Neural-network predictions for real and hypothetical materials (not calculations)

ML-r2SCAN+rVV10 run on CsInS6 in #1 finished: estimated VBM–CBM gap = 2.14 eV
ML-r2SCAN run on Sr2TaMn7Si3 in I-4m2 finished: estimated VBM–CBM gap = 0.00 eV